ZnGe(SeO4)3 (space group R3c) by ML-r2SCAN meta-GGA (remark: without LO-TO splitting) → top zone-centre optical mode 1031 1/cm
ordered Ta2.25Nb0.75AsSe1.5S4.5 (space group P-3m1) by ML-r2SCAN meta-GGA (remark: without LO-TO splitting) → top zone-centre optical mode 420 1/cm
C20H14ClInO2 (space group P-1) by ML-r2SCAN+rVV10 → effective hole mass 9 m_0
Ni2P on GaP(110) by ML-r2SCAN meta-GGA → interfacial energy 1.0 J m⁻²